Rough figures, taken from calculations and perturbed at random

θ-Al2O3 (C2/m), Mg on Al's site next to N on O's site by approximate HSE => (2+/+) thermodynamic transition level below the conduction band edge 5.67 eV
HfZrO4 (Pc), La on Zr's site next to Mg on Hf's site, an ordered alloy by approximate HSE (remark: the host may rearrange around La_Zr–Mg_Hf(-1); the host may rearrange around Mg_Hf(0)) => E_bind for La_Zr[-] + Mg_Hf[0] → (La_Zr-Mg_Hf)[-] (positive if bound) 0.96 eV
4H-SiC, diffusion of the B_Si-V_Si complex, q = 0, unpaired electrons: 1 by approximate r²SCAN => 2D migration barrier in the (0 0 1) plane 6.39 eV
h-BN, C incorporated on the B sublattice paired with O incorporated on the N sublattice (C_B–O_N) by approximate HSE => (-/2-) thermodynamic transition level above the valence band edge 4.93 eV
HfO2 (Pca21), F on O's site next to Mg on Hf's site by approximate HSE => E_bind for F_O[-] + Mg_Hf[2-] → (F_O-Mg_Hf)[3-] (positive if bound) 0.45 eV
wurtzite GaN (P6₃mc, No. 186), Cd incorporated on the Ga sublattice paired with Sn incorporated on the Ga sublattice (Cd_Ga–Sn_Ga) by approximate HSE => (+/0) thermodynamic transition level above the valence band edge -0.04 eV
β-Ga2O3 (C2/m), C on O's site next to a vacancy of O by approximate HSE (remark: the host may rearrange around C_O–v_O(+4)) => (4+/2+) thermodynamic transition level above the valence band edge 1.99 eV
quartz (SiO₂) (P3₂21, No. 154), N incorporated on the O sublattice paired with Sn incorporated on the Si sublattice (N_O–Sn_Si) by approximate HSE (remark: the host may rearrange around N_O–Sn_Si(+3); N_O–Sn_Si(+3) may not be converged) => E_bind for Fermi level at the valence band maximum (positive if bound) 1.55 eV
beta-Si₃N₄ (P6₃/m, No. 176), B incorporated on the Si sublattice paired with a N vacancy (B_Si–V_N) by approximate HSE => E_bind for B_Si[-] + V_N[3+] → (B_Si-V_N)[2+] (positive if bound) 3.97 eV
B1 MgO, Ga incorporated on the Mg sublattice paired with a Mg vacancy (Ga_Mg–V_Mg) by approximate HSE => E_bind for Ga_Mg[+] + V_Mg[2-] → (Ga_Mg-V_Mg)[-] (positive if bound) 1.14 eV
monoclinic ZrO₂ (P2₁/c, No. 14), Sr incorporated on the Zr sublattice paired with H at an interstitial site (Sr_Zr–Hᵢ) by approximate HSE (remark: the host may rearrange around Sr_Zr–H_i(+2); a lower state of Sr_Zr–H_i(+2) may be missing; the host may rearrange around Sr_Zr(0)) => E_bind for Sr_Zr[0] + Hᵢ[+] + h⁺ → (Sr_Zr-Hᵢ)[2+] (positive if bound) 0.72 eV
cubic GaAs, Se incorporated on the As sublattice paired with Te incorporated on the As sublattice (Se_As–Te_As) by approximate HSE => E_bind for Se_As[+] + Te_As[+] → (Se_As-Te_As)[2+] (positive if bound) -0.98 eV